Machine-learning estimates for materials that may not exist (not calculations).

Compound  Symmetry  Case  Functional  Remark  Result
Ca₂Ba₃S₆O₉  P4₂/mnm  -  ML-r²SCAN  -  E_f -2.3 eV/atom
ReV₃Zr₂  P6₃/mmc  -  ML-r²SCAN  -  shear elastic modulus 41 GPa
Pd₆YKSe₈  Pm3̄  neutral vacancy on the Se sublattice, Se-rich  ML-r²SCAN  -  ΔEf 2.5 eV
β-Al₁.₂₅Ga₀.₇₅O₃/β-Al₀.₅In₀.₂₅Ga₁.₂₅O₃, (001) orientation, at the in-plane lattice constant of β-Ga₂O₃  -  -  an ML model of a dielectric-dependent hybrid with spin–orbit coupling  this method failed a lab check  hole barrier from β-Al₁.₂₅Ga₀.₇₅O₃ into β-Al₀.₅In₀.₂₅Ga₁.₂₅O₃ -0.2 eV